Estimated by a model fitted to DFT

Formula & Space group & System & Functional & Remark & Result \\
\hline
HfZrO4 & Pc & Be at a site normally held by Hf immediately neighbouring Mg on the Hf sublattice, an ordered alloy & ML-estimated HSE06 & shallow levels aren't counted & (0/-1) level measured from the valence band maximum 1.44 eV \\
HfO2 & Pca21 & nearest-neighbour configuration of Al at a site normally held by Hf and the In-on-Hf substitution & ML-estimated HSE06 & shallow levels aren't counted & ε(+1/0) referenced to the valence band edge 0.48 eV \\
rock-salt MgO & - & Te at a site normally held by O and a single F atom replacing O on neighbouring sites & ML-predicted HSE06 & shallow levels aren't counted & position of the +2/+1 level above the VBM 1.19 eV \\
cubic diamond (C) & - & single Be atom replacing C with Be substituting for C as its nearest neighbour & ML-estimated HSE06 & shallow levels aren't counted & transition level above valence band (-2/-3) 4.95 eV \\
bixbyite In2O3 & Ia-3 & nearest-neighbour configuration of the Na_In substitutional defect and substitutional S on the O site & ML-HSE06 & shallow levels aren't counted & +2/0 level, VBM-referenced 1.79 eV \\
rutile GeO2 & - & substitutional Nb on the Ge sublattice beside As on the Ge site & estimated HSE06 & shallow levels aren't counted & thermodynamic +2/0 level above the valence band 3 eV \\
β-Si3N4 & - & Br_N-V_Si complex & ML-estimated HSE06 & shallow levels aren't counted & ε(+1/0) − E_V 1.15 eV \\
silicon & - & nearest-neighbour pair of Ti at a site normally held by Si and a single F interstitial & surrogate HSE06 & shallow levels aren't counted & energy of the +1/-1 transition above the valence band top 0.82 eV \\
crystalline InGaZnO4, with Ga and Zn ordered in rows & - & Na on Ga's site next to W on In's site & estimated HSE06 & shallow levels aren't counted & transition level above valence band (+2/+1) 0.19 eV \\
β-Ga2O3 & C2/m & Li on Ga's site next to interstitial vanadium (V, which isn't a vacancy) & surrogate HSE06 & shallow levels aren't counted & (2+/3+) triple donor level above the valence band 0.38 eV \\
rutile SnO2 & P42/mnm & Lu on Sn's site next to Si on Sn's site & ML-estimated HSE06 & shallow levels aren't counted & transition level above valence band (0/-1) 1.16 eV \\
rhombohedral LaAlO3 & - & Ta_Al-V_Al pair & surrogate HSE06 & shallow levels aren't counted & thermodynamic charge transition level (+3/+2) from the valence band 0.36 eV \\
4H-SiC & P63mc & Al_C-O_C complex & ML-HSE06 & shallow levels aren't counted & transition level above valence band (0/-1) 2.48 eV \\
HfSiO4 & I41/amd & Br_O-Zn_Si pair & ML-estimated HSE06 & shallow levels aren't counted & ε(0/-1) − E_V 1.8 eV \\
zinc-blende CdTe & - & nearest-neighbor pair of an oxygen atom at an interstitial site and interstitial fluorine & ML-estimated HSE06 & shallow levels aren't counted & +1/0 ionization level above the VBM 0.16 eV \\
α-quartz SiO2 & - & complex of one Cu atom in an interstitial position and the V_O defect at nearest-neighbour separation & ML-HSE06 & shallow levels aren't counted & +1/0 ionization level above the VBM 5.53 eV \\